Estimates, from a fitted model

Columns: ML-estimated bandgap [electron-volts]; ML-estimated mean atomic volume [Å³]; ML-estimated formation enthalpy [eV/atom]; ML-estimated linear thermal expansion coefficient [ppm/K]
Y0.9In1.1S3 | 1.92 22.9 -1.5 11
In1.55Ga0.45HgSe4 | 1.54 27.4 -0.56 9
Bi1.4Ga0.6Se3 | 0.87 27.2 -0.45 14
NbPrO4 | 4.52 13.57 -3.4 9
NaLa0.3Tb0.7S3 | 2.36 23.5 -1.7 17
PSe0.5O1.5 | 4.46 17.81 -1.5 22
Ge12H2O25 | 4.87 11.74 -1.9 6.5
Sr3N2 | 0.99 22.8 -0.70 16
Ni0.2Pt0.8Ge3P3 | 0.99 18.09 -0.36 8
La3AsSe5Br2 | 2.04 28.0 -1.8 16
Tl2PtBr6O18 | 2.76 15.81 -0.15 34
Hf0.33Si0.67S2 | 2.56 23.0 -1.1 12
Cu2ZnHf2GeS8 | 1.71 19.56 -1.1 9
Li2Ce(PO4)2 | 2.88 12.52 -2.9 10
Ba3Sn0.61Bi2.39Se8 | 0.74 30.6 -1.2 16
EuNdP2S8 | 2.14 23.4 -1.2 12